Estimated by a model fitted to DFT

At the surrogate r²SCAN+rVV10 level, I41md TaP(001) on P4/mcc NbTe4(100) shows a work of separation per unit area of 2.33 J m-2. At the surrogate r²SCAN+rVV10 level, Ta3B2(111) deposited on ScAl3(110) shows a work of separation per unit area of 3.5 J m-2. At the surrogate r²SCAN+rVV10 level, Pm-3m TiTc(100) on P-3m1 BaMg2Sb2(0001) (remark: this method failed a lab check: work of separation) shows a work of separation per unit area of 2.14 J m-2. According to surrogate r²SCAN+rVV10, SnO2(110) deposited on Sn2S3(001) has a work of separation per unit area of 0.51 J m-2. According to surrogate r²SCAN+rVV10, Ta(110) deposited on hexagonal MoS2(0001) (remark: this method failed a lab check: work of separation) has a work of separation per unit area of 1.84 J m-2. At the surrogate r²SCAN+rVV10 level, LaSn3(100) deposited on RuAl(110) shows a work of separation per unit area of 2.82 J m-2. According to surrogate r²SCAN+rVV10, P-6m2 MoC(11-20) on Fd-3m LiZn(111) has a work of separation per unit area of 2.37 J m-2. At the surrogate r²SCAN+rVV10 level, Fm-3m TaN(100) on Pnma Pd3B(001) shows a work of separation per unit area of 2.8 J m-2. At the surrogate r²SCAN+rVV10 level, hexagonal Co(10-11) deposited on Ag2F(01-11) shows a work of separation per unit area of 2 J m-2. At the surrogate r²SCAN+rVV10 level, LaPd3(100) deposited on BiInO3(100) (remark: this method failed a lab check: work of separation) shows a work of separation per unit area of 1.9 J m-2. At the surrogate r²SCAN+rVV10 level, NiGe(101) deposited on Ti3SiC2(0001) shows a work of separation per unit area of 4.42 J m-2. At the surrogate r²SCAN+rVV10 level, InSe(0001) [P-6m2] deposited on BaCu2S2(101) shows a work of separation per unit area of 0.39 J m-2. At the surrogate r²SCAN+rVV10 level, Co2Al9(001) deposited on Dy2O2Te(101) (remark: this method failed a lab check: work of separation) shows a work of separation per unit area of 1.48 J m-2. According to surrogate r²SCAN+rVV10, ScRh3(110) deposited on Cu2ZnGeS4(110) (remark: this method failed a lab check: work of separation) has a work of separation per unit area of 2.81 J m-2. According to surrogate r²SCAN+rVV10, I4/mcm CuAl2(101) on P4/mmm TiAl(110) has a work of separation per unit area of 2.75 J m-2. At the surrogate r²SCAN+rVV10 level, Mo2GaC(0001) deposited on NbO(110) shows a work of separation per unit area of 2.63 J m-2. According to surrogate r²SCAN+rVV10, NiMnSb(110) deposited on BaCu4S3(021) (remark: this method failed a lab check: work of separation) has a work of separation per unit area of 1.43 J m-2. At the surrogate r²SCAN+rVV10 level, Ga4GeO8(20-1) deposited on CaSe(100) shows a work of separation per unit area of 0.52 J m-2. At the surrogate r²SCAN+rVV10 level, Ce(001) on MgB2(10−11) (aluminium diboride structure) (remark: this method has passed no lab check, and failed one on pairs that react) shows an interface separation energy of 2.71 J m-2. According to surrogate r²SCAN+rVV10, SrNbO3(100) deposited on Ba3As2O8(01-12) (remark: this method failed a lab check: work of separation) has a work of separation per unit area of 1.23 J m-2. At the surrogate r²SCAN+rVV10 level, Fm-3m YB12(100) on Pm-3m HoHg(110) shows a work of separation per unit area of 2.88 J m-2. At the surrogate r²SCAN+rVV10 level, a Pt(001)/NbSi2(11−21) stack (remark: this method has passed no lab check, and failed one on pairs that react) shows an interface separation energy of 4.8 J m-2. According to surrogate r²SCAN+rVV10, Pm-3m Ni3Ge(110) on Pbam Y4C5(010) has a work of separation per unit area of 4.53 J m-2. At the surrogate r²SCAN+rVV10 level, SrMg(100) deposited on Mo2N(001) shows a work of separation per unit area of 2.75 J m-2.